Neural-network predictions for real and hypothetical materials (not simulated directly)

BaSrGaAg (Amm2, #38) / ML-r²SCAN / formation enthalpy -0.31 eV/atom
Ta2PtSe6 (Cc, #9) / ML-r2SCAN+rVV10 / formation enthalpy -0.78 eV/atom
Hf2Ir (I4/mcm, #140) / ML-r²SCAN / formation enthalpy -0.76 eV/atom
Cu9Ta16O48 (Fmmm, #69) / ML-r2SCAN+U / formation enthalpy -2.60 eV/atom